Properties predicted by machine learning for materials that may not exist (not calculations).

Calculations on potassium europium bromide (KEuBr3) [P4/mbm] with ML-r2SCAN+rVV10 and HSE06 yield an εs of 8.0.